Rough figures, taken from calculations and perturbed at random

{"formula": "monoclinic HfO2", "case": "substitutional zirconium on the hafnium sublattice", "xc": "approximate HSE06", "0/-1 charge-state transition energy above the VBM [eV]": 6.13}
{"formula": "SnO", "sg": "P4/nmm", "case": "B migration by the interstitial mechanism, tetragonal, charge +1", "xc": "approximate r2SCAN", "remark": "r2SCAN's barrier changed by +0.57 eV from the smaller supercell to the larger, so it may not be converged in the cell's size", "migration barrier (within the (0 0 1) plane) [eV]": 1.34}
{"formula": "TiN", "sg": "Fm-3m", "case": "interstitial C diffusion, rock-salt", "xc": "approximate r2SCAN", "hopping barrier for long-range diffusion (in all three dimensions) [eV]": 1.95}
{"formula": "α-Al2O3", "case": "1NN complex of C on the Al sublattice with one Ga atom in place of a host Al atom", "xc": "approximate HSE06", "transition level for +3/+2 relative to the VBM [eV]": 0.37}
{"formula": "crystalline InGaZnO4, with Ga and Zn ordered in rows", "case": "Si-on-Ga substitution immediately neighbouring Si substituting for Ga", "xc": "approximate HSE06", "charge-neutral pair binding energy [eV]": -0.01}
{"formula": "4H-SiC", "case": "Ge_Si-V_C complex", "xc": "approximate HSE06", "energy gain upon Ge_Si(0) + v_C(-1) → Ge_Si–v_C(-1) [eV]": 0.51}
{"formula": "zinc-blende GaAs", "sg": "F-43m", "case": "nearest-neighbor pair of a missing As atom and S substituting for As", "xc": "approximate HSE06", "remark": "S_As–v_As can rearrange into a lower defect; v_As can rearrange into a lower defect", "binding energy (attraction positive) for S_As(+1) + v_As(+1) → S_As–v_As(+2) [eV]": -0.19}
{"formula": "anatase TiO2", "case": "-6 state of Mg_Ti bound to a nearest-neighbour Ti vacancy", "xc": "approximate r2SCAN", "remark": "The guest and the vacancy have formal charges of one sign, so they may repel, and be kept together only by the definition", "migration barrier (along [0 1 0]) [eV]": 2.57}
{"formula": "β-Ga2O3", "sg": "C2/m", "case": "complex of Be on the Ga site and Ge at a Ga site", "xc": "approximate HSE06", "charge-neutral pair binding energy [eV]": 2.94}
{"formula": "wurtzite GaN", "sg": "P63mc", "case": "B_Ga-V_Ga pair", "xc": "approximate HSE06", "remark": "B_Ga–v_Ga can rearrange into a lower defect", "transition level below conduction band (-1/-2) [eV]": 1.17}
{"formula": "rutile GeO2", "case": "Ge vacancy beside F on the O site", "xc": "approximate HSE06", "remark": "F_O–v_Ge(+2) can rearrange into a lower defect; the host may rearrange around F_O–v_Ge(+2); a lower state of F_O–v_Ge(+2) may be missing; F_O–v_Ge can rearrange into a lower defect; v_Ge(0) can rearrange into a lower defect; the host may rearrange around v_Ge(0); v_Ge can rearrange into a lower defect", "complex binding energy with E_F at the valence band's top [eV]": 2}
{"formula": "monoclinic ZrO2", "case": "Ca_Zr-Ta_Zr complex", "xc": "approximate HSE06", "-1/-2 level relative to the VBM [eV]": 4.64}
{"formula": "bixbyite In2O3", "case": "F on O's site next to N on O's site", "xc": "approximate HSE06", "remark": "F_O–N_O(+5) may not be converged", "transition level above valence band (+5/+4) [eV]": 0.81}
{"formula": "silicon", "case": "complex of a Ge_Si substitution and a Fe atom at an interstitial site", "xc": "approximate HSE06", "binding energy with the Fermi level at the conduction band's bottom [eV]": -0.1}
{"formula": "Si2N2O", "case": "interstitial Hf atoms in charge state +2, orthorhombic, unpaired electrons: 2", "xc": "approximate r2SCAN", "migration barrier (along [0 0 1]) [eV]": 0.9}
{"formula": "cubic Y2O3", "sg": "Ia-3", "case": "nearest-neighbor pair of silicon substituting for yttrium and hafnium on the yttrium site", "xc": "approximate HSE06", "transition level above valence band (0/-1) [eV]": 5.01}